Within ML-r²SCAN+rVV10, the cubic Ag(100)/hexagonal WSe₂(0001) interface (remark: this method failed a lab check) is found to have a work of separation of 0.69 J/m².
Within ML-r²SCAN with hybrid band edges, the monolayer MoSe₂/a-Si₀.₇Al₀.₃N₁.₂₃ interface (remark: a learned potential made the glass; this method failed a lab check) is found to have an electron barrier of 1.39 eV.
Within ML-DFT-r2SCAN, V in dilute solid solution in elemental chromium [Fm3̄m] is found to have a heat of solution from its element of 0.13 eV.
bilayer AlZrTe3 was studied in ML-r²SCAN+rVV10 (remark: this method failed a lab check), where its work of separation equals 0.277 J/m².
Within an ML model of a dielectric-dependent hybrid + SOC, PbTiO3/K0.5Ag0.5NbO3 on LaAlO3(001) (remark: this method failed a lab check) is found to have a hole barrier from the first layer into the second of 0.63 eV.
Within ML-DFT-r2SCAN, Si₅Zn₂O₁₂ [C2/m] is found to have a bulk modulus of 60 GPa.
Within ML-DFT-HSE06, Cs3Cr4AgO14 [R3m] is found to have an electronic permittivity of 3.11.
Within ML-DFT-r2SCAN, LaCuSn2PtS4 [P21/m] is found to have a mean lattice thermal conductivity with one isotope of each element at 300 K by the Boltzmann equation in r2SCAN of 0.95 W/(m K).
Within ML-RPBE, the (11-21) surface of AcPtGa [P-62m] is found to have an adsorption energy of C by RPBE of 3.10 eV.
Within ML-DFT-r2SCAN, melt-quenched amorphous Si₀.₇₅Sc₀.₂₅Ox (remark: a learned potential made the glass) is found to have a predicted gap with tail states of 4.38 eV.
LiZn₂Al₂ [I4/mmm] was studied in ML-DFT-r2SCAN, where its energy of formation equals -0.11 eV per atom.
Within ML-DFT-HSE06, Na₂Cu₂SO₆ [C2/m] is found to have an electronic permittivity of 3.05.
amorphous SiO2/HfO2 with an oxide layer of 75% Tb and 25% Y was studied in ML-DFT-r2SCAN (remark: a learned potential made the glass; this method failed a lab check; the HfO2 is largely crystalline), where its threshold shift equals -0.409 V.
SrNiRu₃O₈ [P2₁/c] was studied in ML-r²SCAN+U (remark: without LO-TO splitting), where its top optical phonon equals 677 cm⁻¹.
Within ML-r²SCAN+rVV10, the trigonal ZrTe₂(0001)/cubic Pb(111) interface (remark: this method failed a lab check) is found to have a work of separation of 0.59 J/m².
Within ML-DFT-HSE06, MnZn₂P₂ [P3̄m1] is found to have a predicted band gap of 0.75 eV.
Fm-3m K2Pt(111) on R-3c Al2O3(01-12) was studied in ML-r²SCAN+rVV10 with HSE06 band edges, where its valence offset (film less substrate) equals 2.65 eV.
monolayer HfSe2 on Co(0001) was studied in ML-r²SCAN+rVV10 with HSE06 band edges (remark: this method failed a lab check), where its electron barrier equals 0.20 eV.
The (201̄) facet of Mg₂MoO₅ [C2/m] (from the bulk band edges) was studied in ML-DFT-HSE06, where its ionization potential equals 8.16 eV.
Within ML-DFT-r2SCAN, the (01-11) surface of La2O [P-3m1] is found to have a surface energy of 0.64 J/m².
V/BP(001) was studied in ML-DFT-r2SCAN, where its interface energy equals 0.61 J/m².
NaCeSe₂ [R3̄m] was studied in ML-r²SCAN+rVV10, where its mean electron mass equals 12.3 electron masses.
Ba₄Nb₂TcO₁₂ [R3m] was studied in ML-DFT-r2SCAN, where its hole mass equals 8.7 m_e.
melt-quenched amorphous Si₀.₇₂Ge₀.₂₄Al₀.₀₄Ox was studied in ML-r²SCAN+rVV10 (remark: a learned potential made the glass), where its density equals 2.59 g/cm³.